# Approximate values from a learned model for real and hypothetical materials

Calculations on Ni6AgGa (P-6m2) with ML-r²SCAN yield an E_form of -0.01 eV atom⁻¹. With ML-r2SCAN with HSE06's shift, we obtain for amorphous Si62Sc38 oxide (remark: a learned potential made the glass; this method failed a lab check) an estimated Tauc-plot optical bandgap of 6.09 eV. With ML-r2SCAN+rVV10, we obtain for P41212 SiO2(101) on Ibam Ba2ZnAs2(010), fit 3 (remark: this method failed a lab check) an interfacial work of separation of 1.67 J/m^2. Calculations on a neutral Ge monovacancy in Dy4GeTe3 (Cmmm) (in the germanium-rich limit) with ML-r2SCAN+rVV10 yield a formation energy E_f of 3.63 eV.